# Values estimated by a neural network for possibly hypothetical materials (not simulated directly)

SiO2/HfO2 (amorphous, oxide dipole layer with Mg/Sc = 50/50, Mg + Sc dose: 10.9×10¹⁴ atoms/cm²) was studied in ML-r2SCAN meta-GGA (remark: a learned potential made the glass; this method failed a lab check; the HfO2 is largely crystalline), where its threshold voltage shift equals -0.256 V.
Within ML-r2SCAN meta-GGA, the a-SiO2/a-HfO2 heterostructure with a ternary oxide interlayer of 50 cation% In and 50 cation% Yb (remark: a learned potential made the glass; this method failed a lab check; the HfO2 is largely crystalline) is found to have a threshold voltage shift of -0.173 V.
the a-SiO2/a-HfO2 heterostructure with a ternary oxide interlayer of 50 cation% Nb and 50 cation% Zr was studied in ML-r2SCAN meta-GGA (remark: a learned potential made the glass; this method failed a lab check; the HfO2 is largely crystalline), where its threshold voltage shift equals -0.114 V.
the a-SiO2/a-HfO2 heterostructure with a ternary oxide interlayer of 75 cation% Pa and 25 cation% Sm was studied in ML-r2SCAN meta-GGA (remark: a learned potential made the glass; this method failed a lab check; the HfO2 is largely crystalline), where its threshold voltage shift equals -0.199 V.
Within ML-r2SCAN meta-GGA, the a-SiO2/a-HfO2 heterostructure with a ternary oxide interlayer of 75 cation% B and 25 cation% V (remark: a learned potential made the glass; this method failed a lab check; the HfO2 is largely crystalline) is found to have a threshold voltage shift of -0.163 V.
the a-SiO2/a-HfO2 heterostructure with a ternary oxide interlayer of 75 cation% Na and 25 cation% Be was studied in ML-r2SCAN meta-GGA (remark: a learned potential made the glass; this method failed a lab check; the HfO2 is largely crystalline), where its threshold voltage shift equals -1.317 V.
the a-SiO2/a-HfO2 heterostructure with a ternary oxide interlayer of 75 cation% Pa and 25 cation% Ti was studied in ML-r2SCAN meta-GGA (remark: a learned potential made the glass; this method failed a lab check; the HfO2 is largely crystalline), where its threshold voltage shift equals -0.179 V.
Within ML-r2SCAN meta-GGA, the a-SiO2/a-HfO2 heterostructure with a ternary oxide interlayer of 75 cation% Ti and 25 cation% Th (remark: a learned potential made the glass; this method failed a lab check; the HfO2 is largely crystalline) is found to have a threshold voltage shift of -0.137 V.